Surrogate-model predictions

When the 1NN complex of an extra O atom between lattice sites with the Pd_Si substitutional defect in silicon is calculated with ML-estimated HSE06 (remark: shallow levels aren't counted), the energy of the 0/-1 transition above the valence band top is 0.94 eV.